Estimated by a model fitted to DFT

compound  space group  case  functional  remark  result
cubic yttrium sesquioxide  Ia3̄  N-Ni pair (N_O–Niᵢ)  ML-predicted HSE06  shallow levels aren't counted  transition level below conduction band (+3/+2) 4.48 eV
theta-aluminum(III) oxide  -  Cl-La pair (Cl_O–La_Al)  estimated HSE06  shallow levels aren't counted  transition level below conduction band (+2/+1) 6.29 eV
polar orthorhombic hafnium(IV) oxide  Pca2₁  F-H pair (Fᵢ–Hᵢ)  ML-HSE06  shallow levels aren't counted  transition level below conduction band (+1/0) 5.17 eV
wurtzite aluminium nitride  -  Ca-Mn pair (Ca_Al–Mn_Al)  ML-predicted HSE06  shallow levels aren't counted  transition level below conduction band (-1/-2) 2.49 eV
α-quartz germanium(IV) oxide  P3₁21  Sr-N pair (Sr_Ge–Nᵢ)  ML-estimated HSE06  shallow levels aren't counted  transition level below conduction band (0/-1) 2.79 eV
2H-tungsten(IV) selenide  -  Ga-S pair (Ga_W–S_Se)  estimated HSE06  shallow levels aren't counted  transition level below conduction band (+1/0) 1.42 eV
4H-carborundum  -  La-C pair (La_Si–Cᵢ)  ML-HSE06  shallow levels aren't counted  transition level below conduction band (0/-1) 0.99 eV
CuAu-type InGaAs₂  -  Ba-Lu pair (Ba_In–Lu_In), ordered alloy  surrogate HSE06  shallow levels aren't counted  transition level below conduction band (+1/0) 0.57 eV
monoclinic HfZrO₄ (hafnium zirconate)  Pc  Cu-La pair (Cu_Hf–La_Hf), ordered alloy  ML-estimated HSE06  shallow levels aren't counted  transition level below conduction band (+1/0) 5 eV
zinc-blende ZnSe  -  As-vacancy pair (As_Se–Va_Zn)  estimated HSE06  shallow levels aren't counted  transition level below conduction band (+1/-1) 1.71 eV
hexagonal lanthanum sesquioxide  P3̄m1  K-Si pair (K_La–Si_O)  ML-HSE06  shallow levels aren't counted  transition level below conduction band (0/-2) 2.05 eV
cubic diindium trioxide  -  Be-Ga pair (Be_In–Ga_In)  estimated HSE06  shallow levels aren't counted  transition level below conduction band (+1/0) 1.64 eV
elemental silicon-I  -  complex formed by a H interstitial defect and a vanadium interstitial defect  ML-predicted HSE06  shallow levels aren't counted  transition level below conduction band (+1/0) 0.49 eV
zincite (zinc monoxide)  -  C-Se pair (C_O–Se_O)  ML-estimated HSE06  shallow levels aren't counted  transition level below conduction band (+2/+1) 1.55 eV
α-gallium mononitride  -  Sc-Ni pair (Sc_Ga–Niᵢ)  ML-HSE06  shallow levels aren't counted  transition level below conduction band (+1/0) 1.34 eV
wurtzite beryllium monoxide  -  O-Li pair (O_Be–Liᵢ)  ML-predicted HSE06  shallow levels aren't counted  transition level below conduction band (-1/-2) 2.29 eV
monoclinic ZrO2  P21/c  P on O's site next to a vacancy of O  ML-HSE06  shallow levels aren't counted  transition level below conduction band (0/-1) 0.72 eV
zinc-blende indium monophosphide  F4̄3m  Ga-Ga pair (Ga_P–Ga_P)  estimated HSE06  shallow levels aren't counted  transition level below conduction band (+2/0) 0.73 eV
c-BN  -  zinc at the boron position complexed with magnesium at the boron position  ML-HSE06  shallow levels aren't counted  transition level below conduction band (0/-1) 4.8 eV
α-quartz silicon(IV) oxide  P3₂21  S-N pair (S_O–Nᵢ)  ML-HSE06  shallow levels aren't counted  transition level below conduction band (0/-1) 3.56 eV
tungstenite (tungsten(IV) sulfide)  P6₃/mmc  Fe-Se pair (Fe_W–Se_S)  ML-predicted HSE06  shallow levels aren't counted  transition level below conduction band (0/-2) 0.52 eV
β-Ga2O3  C2/m  F on O's site next to Sr on Ga's site  ML-HSE06  shallow levels aren't counted  transition level below conduction band (+1/0) 3.61 eV
cubic scandium sesquioxide  Ia3̄  Li-N pair (Li_Sc–Nᵢ)  estimated HSE06  shallow levels aren't counted  transition level below conduction band (0/-1) 3.04 eV
zinc-blende gallium monophosphide  F4̄3m  Li-Cr pair (Li_Ga–Crᵢ)  ML-predicted HSE06  shallow levels aren't counted  transition level below conduction band (+1/0) 2.13 eV